Rough figures, taken from calculations and perturbed at random

We ran approximate HSE06 on a substitutional calcium impurity at the aluminum site neighboring a substitutional gallium impurity at the aluminum site in corundum (Al2O3) (remark: some electrons of Ca_Al–Ga_Al(-3) may be the host's own) and found that its ε(−1/−3) − Ev is 7.89 eV.
When a substitutional calcium impurity at the lanthanum site neighboring a substitutional nitrogen impurity at the oxygen site in rhombohedral perovskite AlLaO3 is calculated with approximate HSE06, the ε(+3/+2) − Ev is 1.14 eV.
When a substitutional fluorine impurity at the oxygen site neighboring a missing oxygen atom in monoclinic ZrO2 (P21/c) is calculated with approximate HSE06, the ε(0/−1) − Ev is 5.1 eV.
We ran approximate HSE06 on a substitutional beryllium impurity at the silicon site in 3C-SiC and found that its ε(−1/−2) − Ev is 1.22 eV.
We ran approximate HSE06 on C on Si's site next to In on Si's site in diamond cubic Si (Fd-3m) and found that its ε(0/−1) − Ev is -0.42 eV.
We ran approximate HSE06 on an oxygen substitutional neighboring a phosphorus substitutional in C (Fd-3m) and found that its ε(+2/+1) − Ev is 0.2 eV.
When a substitutional aluminum impurity at the scandium site neighboring a substitutional nitrogen impurity at the oxygen site in bixbyite Sc2O3 is calculated with approximate HSE06 (remark: Al_Sc–N_O(+5) can rearrange into a lower defect; the host may rearrange around Al_Sc–N_O(+5)), the ε(+5/+4) − Ev is 0.01 eV.
We ran approximate HSE06 on a substitutional lanthanum impurity at the hafnium site neighboring a substitutional scandium impurity at the hafnium site in ZrHfO4 (Pc) (ordered alloy) (remark: the host may rearrange around La_Hf–Sc_Hf(0)) and found that its ε(0/−2) − Ev is 1.09 eV.
We ran approximate HSE06 on a substitutional tin impurity at the indium site neighboring a missing gallium atom in ZnGaInO4 (P2/m) (ordered alloy) (remark: the host may rearrange around Sn_In–v_Ga(+1)) and found that its ε(+1/−1) − Ev is 1.16 eV.
When Cu vacancy in Cu2O (Pn-3m) is calculated with approximate HSE06 (remark: the host may rearrange around v_Cu(0)), the ε(0/−1) − Ev is 0.51 eV.
We ran approximate HSE06 on a substitutional tantalum impurity at the molybdenum site neighboring interstitial hydrogen in 2H-MoS2 and found that its ε(0/−1) − Ev is 1.35 eV.
We ran approximate HSE06 on interstitial oxygen neighboring interstitial oxygen in beta-Si3N4 (P63/m) (remark: O_i–O_i(-4) may not be converged; O_i–O_i can rearrange into a lower defect) and found that its ε(−2/−4) − Ev is 4.03 eV.
We ran approximate HSE06 on a substitutional calcium impurity at the gallium site neighboring interstitial fluorine in GaN (remark: Ca_Ga–F_i(+1) can rearrange into a lower defect; Ca_Ga–F_i(0) can rearrange into a lower defect; Ca_Ga–F_i can rearrange into a lower defect) and found that its ε(+1/0) − Ev is 0.25 eV.
When a substitutional fluorine impurity at the oxygen site neighboring a substitutional nitrogen impurity at the oxygen site in cassiterite (SnO2) is calculated with approximate HSE06, the ε(+1/0) − Ev is 2.21 eV.
We ran approximate HSE06 on interstitial hydrogen in cubic Y2O3 (Ia-3) and found that its ε(+1/−1) − Ev is 3.42 eV.
We ran approximate HSE06 on a substitutional chlorine impurity at the selenium site neighboring a substitutional molybdenum impurity at the tungsten site in 2H-WSe2 and found that its ε(+1/0) − Ev is 1.26 eV.
When a substitutional oxygen impurity at the nitrogen site neighboring a substitutional silicon impurity at the aluminum site in AlN is calculated with approximate HSE06, the ε(+2/0) − Ev is 4.07 eV.
When Li on Mg's site in MgO (Fm-3m) is calculated with approximate HSE06, the ε(0/−1) − Ev is 0.48 eV.
When Si on Hf's site next to Ti on Hf's site in monoclinic HfO2 (P21/c) is calculated with approximate HSE06 (remark: the host may rearrange around Si_Hf–Ti_Hf(+2)), the ε(+2/+1) − Ev is 0.45 eV.
We ran approximate HSE06 on a substitutional gallium impurity at the silicon site in α-quartz SiO2 and found that its ε(+1/0) − Ev is 0.78 eV.